{"formula": "a-Te84Sb8Se8", "xc": "ML-r2SCAN with HSE06's shift", "remark": "a learned potential made the glass; this method failed a lab check", "estimated Tauc gap [eV]": 0.5}
{"formula": "amorphous Se62K21P10Na7 oxide", "xc": "ML-r2SCAN with HSE06's shift", "remark": "a learned potential made the glass; this method failed a lab check", "estimated Tauc gap [eV]": 4.6}
{"formula": "a-Te41Ge38Si21", "xc": "ML-r2SCAN with HSE06's shift", "remark": "a learned potential made the glass; this method failed a lab check", "estimated Tauc gap [eV]": 0.6}
{"formula": "a-Ta2O5-La2O3 (molar ratio 90:10)", "xc": "ML-r2SCAN with HSE06's shift", "remark": "a learned potential made the glass; this method failed a lab check", "estimated Tauc gap [eV]": 4.7}
{"formula": "amorphous Hf61La20Co19 oxide", "xc": "ML-r2SCAN with HSE06's shift", "remark": "a learned potential made the glass; this method failed a lab check", "estimated Tauc gap [eV]": 4.5}
{"formula": "a-SiO2-B2O3-P2O5 (molar ratio 73.4:21.5:5.1)", "xc": "ML-r2SCAN with HSE06's shift", "remark": "a learned potential made the glass; this method failed a lab check", "estimated Tauc gap [eV]": 8.1}
{"formula": "a-Sb50Se33As14Zr3", "xc": "ML-r2SCAN with HSE06's shift", "remark": "a learned potential made the glass; this method failed a lab check", "estimated Tauc gap [eV]": 0.5}
{"formula": "a-Nb2O5-Ga2O3-TiO2 (molar ratio 73.4:10.1:16.5)", "xc": "ML-r2SCAN with HSE06's shift", "remark": "a learned potential made the glass; this method failed a lab check", "estimated Tauc gap [eV]": 4.2}